At the ML-HSE06 + SOC level, the ZnxCd1−xSe (x = 0.875)/ZnxCd1−xSe (x = 0.5) heterojunction grown on GaAs(110) (remark: this method failed a lab check) shows an electron barrier from the first layer into the second layer of -0.29 eV.
According to ML-HSE06 + SOC, In0.0625Al0.9375N/Al0.125Ga0.875N on GaN(0001) (remark: this method failed a lab check) has an electron barrier from the first layer into the second layer of -0.85 eV.
At the ML-HSE06 + SOC level, In0.25Ga0.75As0.25P0.75/GaAs0.9375P0.0625 on GaAs(001) (remark: this method failed a lab check) shows an electron barrier from the first layer into the second layer of -0.16 eV.
At the ML-HSE06 + SOC level, the InxGa1−xAs (x = 0.5)/In0.125Al0.0625Ga0.8125As heterojunction grown on InP(001) (remark: this method failed a lab check) shows an electron barrier from the first layer into the second layer of 0.16 eV.
At the ML-HSE06 + SOC level, the GaAs/In0.3125Al0.6875As0.25Sb0.75 heterojunction grown on GaSb(001) (remark: this method failed a lab check) shows an electron barrier from the first layer into the second layer of 1.13 eV.
At the ML-HSE06 + SOC level, the InxGa1−xAs (x = 0.25)/Al0.9375Ga0.0625As0.8125P0.1875 heterojunction grown on InP(001) (remark: this method failed a lab check) shows an electron barrier from the first layer into the second layer of 0.47 eV.
At the ML-HSE06 + SOC level, the AlSb/Zn0.25Cd0.3125Mg0.4375S0.5Se0.5 heterojunction grown on InP(001) (remark: this method failed a lab check) shows an electron barrier from the first layer into the second layer of -0.46 eV.
According to ML-HSE06 + SOC, In0.875Ga0.125As/GaP0.125Sb0.875 on InP(001) (remark: this method failed a lab check) has an electron barrier from the first layer into the second layer of 0.98 eV.
At the ML-HSE06 + SOC level, the InxAl1−xP (x = 0.5625)/Si1−xGex (x = 0.6875) heterojunction grown on Ge(001) (remark: this method failed a lab check) shows an electron barrier from the first layer into the second layer of -0.24 eV.
According to ML-HSE06 + SOC, the Cd0.0625Mg0.9375Se0.6875Te0.3125/In0.5625Ga0.4375P0.5Sb0.5 heterojunction grown on GaSb(110) (remark: this method failed a lab check) has an electron barrier from the first layer into the second layer of -0.78 eV.
According to ML-HSE06 + SOC, the InxGa1−xAs (x = 0.125)/GaAs1−xPx (x = 0.0625) heterojunction grown on GaAs(001) (remark: this method failed a lab check) has an electron barrier from the first layer into the second layer of 0.18 eV.
At the ML-HSE06 + SOC level, the In0.8125Ga0.1875As0.0625P0.9375/AlxGa1−xAs (x = 0.375) heterojunction grown on InP(110) (remark: this method failed a lab check) shows an electron barrier from the first layer into the second layer of 0.12 eV.